| compound | symmetry | functional | predicted band gap [eV] |
|---|---|---|---|
| K2TiF6 | P63mc | ML-r2SCAN meta-GGA | 5.50 |